Estimated by a model fitted to DFT

ML-estimated HSE06 run on hexagonal La2O3, interstitial C next to interstitial O (remark: shallow levels aren't counted) finished: depth of the +2/0 level below the CBM = 2.16 eV
surrogate HSE06 run on zinc-blende SiGe, vacant Ge site next to a C_i interstitial, an ordered alloy (remark: shallow levels aren't counted) finished: ε(0/-1) above the valence band maximum = 0.56 eV
ML-estimated r2SCAN run on bixbyite Sc2O3, diffusing Zr interstitials, q = +4 finished: migration barrier = 2.32 eV
ML-HSE06 run on alpha-quartz SiO2, I substituting for O in the first coordination shell of substitutional Ga on the Si site (remark: shallow levels aren't counted) finished: transition level for +3/+2 relative to the VBM = 0.51 eV
ML-predicted HSE06 hybrid DFT run on bixbyite In2O3 in Ia-3, vacancy of In next to interstitial vanadium (V, which isn't a vacancy) finished: complex binding energy for V_In[-] + vanadium_i[2+] -> (V_In–vanadium_i)[+] (positive = bound) = 4.71 eV
surrogate HSE06 run on ZB InP, Sb on In's site next to interstitial Fe finished: binding energy (positive if they attract) (Sb_In(+1) + Fe_i(0) → Sb_In–Fe_i(+1)) = 0.15 eV
surrogate HSE06 run on HfSiO4 in I41/amd, Ti_Si-Cl_i complex finished: binding energy (positive if they attract) (Ti_Si(0) + Cl_i(+2) → Ti_Si–Cl_i(+2)) = 0.68 eV
estimated HSE06 run on 2H-AlN, Al_N-V_N pair (remark: shallow levels aren't counted) finished: transition level above valence band (-1/-2) = 4.86 eV
ML-predicted r2SCAN run on ZrN in Fm-3m, vacancy-mediated Mn diffusion, rock-salt, on N's site, paired with a vacancy of N finished: activation energy for migration = 3.89 eV
estimated HSE06 run on 4H-SiC, Cr_Si-P_Si pair finished: binding energy, neutral complex from neutral partners = 1.42 eV
estimated HSE06 run on CaF2, Ba_int in the +2 charge state, fluorite-type finished: long-range migration barrier = 2.39 eV
surrogate HSE06 run on β-Ga2O3, 1NN complex of Mn on the Ga sublattice with one Te atom in place of a host O atom finished: binding energy (Fermi level at mid-gap) = 0.44 eV
estimated HSE06 run on TiO2, Zr interstitial with charge +2, rutile finished: kinetic barrier to long-range diffusion = 1.76 eV
ML-HSE06 run on wurtzite GaN in P63mc, strontium in place of one gallium atom beside carbon substituting for nitrogen finished: binding energy (positive if they attract) (between neutral defects) = 0.84 eV
ML-estimated HSE06 run on α-Al2O3 in R-3c, N at an interstitial site and substitutional Be on the Al site on neighbouring sites finished: binding energy (positive if they attract) (Be_Al(-1) + N_i(0) → Be_Al–N_i(-1)) = 0.52 eV
ML-predicted HSE06 run on monoclinic ZrO2, nearest-neighbor pair of a Te atom occupying an O site and Ca replacing a Zr atom finished: complex binding energy, Ca_Zr(0) + Te_O(+6) → Ca_Zr–Te_O(+6) = 2.02 eV
ML-estimated HSE06 run on zinc-blende GaAs in F-43m, substitutional Ba on the Ga sublattice paired with P at a Ga site finished: binding energy (positive if they attract) (Fermi level at the valence band's top) = 0.47 eV
surrogate r2SCAN run on Si2N2O, Cu_i^-1, orthorhombic finished: diffusion barrier = 0.52 eV
surrogate HSE06 run on tetragonal SrTiO3, +3 state of the interstitial Al atom finished: migration energy = 0.85 eV
ML-predicted HSE06 run on wurtzite BeO, Te at an O site next to a vacant O site finished: binding energy (positive if they attract) (Te_O(0) + v_O(-2) → Te_O–v_O(-2)) = 2.45 eV
ML-r2SCAN run on AlAs in F-43m, Zr substituting Al and migrating via a Al vacancy in the -2 charge state, zinc-blende finished: migration barrier = 1.97 eV
ML-HSE06 run on rock-salt MgO, Zn on the Mg sublattice in the first coordination shell of one Al atom in place of a host Mg atom (remark: shallow levels aren't counted) finished: +2/+1 charge-state transition energy above the VBM = 0.59 eV
ML-HSE06 run on crystalline InGaZnO4, with Ga and Zn ordered in rows, Be_Ga substitution next to Ca at an In site finished: binding energy (positive if they attract) (Be_Ga(0) + Ca_In(-1) → Be_Ga–Ca_In(-1)) = 0.2 eV
surrogate HSE06 run on 2H-WS2 in P63/mmc, Mo on W's site next to Sc on W's site finished: binding energy for all-neutral constituents = -0.11 eV